Predictions of a model fitted to DFT for known or invented materials (not simulated directly).

In0.125Ga0.875As0.625Sb0.375/In0.625Al0.375As0.8125Sb0.1875 on InAs(001) by ML-HSE06 + spin-orbit coupling (remark: this method failed a lab check) => conduction band step from In0.125Ga0.875As0.625Sb0.375 to In0.625Al0.375As0.8125Sb0.1875 0.16 eV
monolayer Bi2Te3 on Mo(100) by ML-r²SCAN+rVV10 => ideal work of separation (unrelaxed) 3.90 J/m^2
Ca5O10As2 (100) surface (#4) by ML-r2SCAN meta-GGA => ionization potential (IP) 4.73 eV
AgNdSrSe3 (#63) by ML-r²SCANh (remark: without LO-TO splitting) => ω_max(Γ) 182 1/cm
Te impurity in Ti at T = 750 K by ML-r2SCAN meta-GGA => ΔG_seg at grain boundaries -0.44 eV
melt-quenched amorphous Te0.82Y0.18O1.06N0.57 by ML-r2SCAN meta-GGA (remark: a learned potential made the glass) => predicted E_gap (incl. tail states) 1.89 eV
FrOH·H2O (#38) by ML-r²SCAN, quasi-harmonic to first order => α_V/3 at 300 K (r2SCAN) 27.2 ppm/K
Li2Fe3F8 (P-1), (1-12) surface by ML-r2SCAN meta-GGA => ionization potential (IP) 3.95 eV
MnNiF6 (#9) by ML-r²SCAN+U and HSE06 => static k value 5.59
PtY2N2 (#139) by ML-r²SCAN+rVV10 => bulk modulus 167 GPa
Mo2MnO8 (#2) by ML-r²SCAN+U => formation energy from the elements -1.83 eV atom⁻¹
Sr5Ge2N6 (C2/c), Al on Ge's site by ML-r²SCAN with HSE06 band edges (remark: further charges may be stable) => charge-state transition level (0/-) referenced to the VBM 0.65 eV
Mo3Al2C (110)/Sr3SiO (100) interface by ML-r²SCAN+rVV10 (remark: this method failed a lab check) => work of separation per unit area 1.76 J/m^2
ZnKGe6 (100) surface (#129) by ML-r2SCAN meta-GGA => surface energy per unit area 0.60 J/m^2
Na2MgBr4 (Cmmm) by ML-HSE06 hybrid DFT => predicted bandgap 5.43 eV
1L MoSi2N4/PdBi2 interface by ML-r²SCAN+rVV10 => ideal work of separation (unrelaxed) 0.31 J/m^2